# Estimates from a network trained on simulations (not simulated directly)

formula & symmetry & system & method & remark & result \\
\hline
Nb-Ni metallic glass (47 at.% Ni, balance Nb) & - & - & ML-DFT-r2SCAN & a learned potential made the glass; the modulus is about 15% above a fully relaxed glass's & Young's modulus 128 GPa \\
Ni$_{12}$SiGe$_3$ & P4/mmm, No. 123 & - & ML-DFT-r2SCAN & - & estimated band gap 0.00 eV \\
Li$_4$Fe$_3$C$_5$ & Pmm2, No. 25 & - & ML-DFT-PBEsol & - & shear modulus 77 GPa \\
AlSiP & P3m1, No. 156 & phosphorus-site selenium & ML-r²SCAN with HSE06 band edges & further charges may be stable & transition level above valence band (+1/0) 1.63 eV \\
W$_2$C(010) [Pbcn]/PbS(110) [Fm$\bar{3}$m] interface & - & - & ML-r²SCAN+rVV10 & this method failed a lab check & work of separation 2.26 J/m² \\
SPtAl$_3$ & I4mm, No. 107 & - & ML-DFT-r2SCAN & - & formation energy -0.82 eV/atom \\
Sc4CuZn2Sn & R-3m & - & ML-DFT-r2SCAN & - & estimated band gap 0.00 eV \\
Sc$_4$SbNBi & Cmcm, No. 63 & - & ML-DFT-r2SCAN & - & formation energy -1.17 eV/atom \\